Machine-learning estimates for materials that may not exist:

Compound; Symmetry; Case; Functional; Remark; Result
InAlP (68.75% In)/InAlAs (50% In) heterostructure grown on GaAs(001); -; -; ML-HSE06 + spin-orbit coupling; this method failed a lab check; electron barrier from the first layer into the second -0.17 eV
amorphous 61.6Al2O3-17P2O5-21.4MgO (mol%); -; -; ML-r²SCAN; a learned potential made the glass; static dielectric constant 7.24
LuTa gate electrode on a-ZrO2; -; -; ML-r²SCAN; a learned potential made the glass; unrelaxed work of separation 4.28 J/m²
MnAgP2Se6 homobilayer; -; -; ML-r2SCAN+rVV10; this method failed a lab check; work of separation 0.267 J/m²
VUC2; R-3m; (10-11) surface; ML-r²SCAN; -; work function 2.58 eV
Hf4CoPN; Pmna; -; ML-r2SCAN, from the Fermi surface; -; mean plasma frequency 2.29 eV
Pr2Sn6Br13; R3; -; ML-r²SCAN; -; formation energy -1.13 eV/atom
amorphous 74ZrO2-16WO3-10GeO2 (mol%); -; -; ML-r²SCAN; a learned potential made the glass; static dielectric constant 19.0
amorphous 58HfO2-27SiO2-15SrO (mol%); -; -; ML-r2SCAN+rVV10; a learned potential made the glass; density 6.68 g/cm³
NaFeGeO4; Pnma; (010) surface; an ML model of the study of adsorption in HSE06+D4 (starting from r2SCAN's structures); -; adsorption energy of OH by HSE06+D4 1.37 eV
amorphous Ba59Cu41; -; -; ML-r²SCAN; a learned potential made the glass; formation energy -0.01 eV/atom
ordered ZnSiAs1.5P0.5; C2; C substituting for P (C_P); ML-HSE06; further charges may be stable; transition level above valence band (0/-1) 0.03 eV
Cr; Im-3m; dilute Hf solute; ML-r²SCAN; -; heat of solution from its element 1.44 eV
Au2PdGe; Pmc21; -; ML-r²SCAN; -; formation energy -0.11 eV/atom
TiCuIn; F-43m; -; ML-r²SCAN; -; mean lattice thermal conductivity with one isotope of each element at 300 K by the Boltzmann equation in r2SCAN 13.8 W/(m K)
NiTa gate electrode on a-ZrO2, interfacial oxygen 2 nm⁻²; -; -; ML-r²SCAN; "a learned potential made the glass; this method failed a lab check"; effective work function 4.01 eV
La5Mg2ScTi3O17; P4mm; (111) surface; ML-r²SCAN; -; surface energy 1.20 J/m2
La4ON2; I4/mmm; -; ML-r²SCAN; without LO-TO splitting; highest zone-center phonon 380 cm-1
monoclinic niobium diantimonide (001) on a cubic zinc aluminate (110) substrate; -; -; ML-r2SCAN+rVV10 with HSE06 band edges; this method failed a lab check; electron barrier 2.23 eV
amorphous As24Ge27Nb49; -; -; ML-r²SCAN; a learned potential made the glass; static dielectric constant 18.5
SrSnAs2; I-42d; Sr vacancy; ML-HSE06; further charges may be stable; transition level above valence band (0/-1) 0.03 eV
boron nitride (0001) (layered boron nitride type)/CuPd(110) interface; -; -; ML-r2SCAN+rVV10; this method failed a lab check; work of separation 0.56 J/m²
amorphous Si0.65Al0.17Zr0.18O1.123N0.528; -; -; ML-r2SCAN+rVV10; a learned potential made the glass; Young's modulus 130 GPa
amorphous Al58Lu26Si16 oxide; -; -; ML-r2SCAN+rVV10; a learned potential made the glass; Young's modulus 120 GPa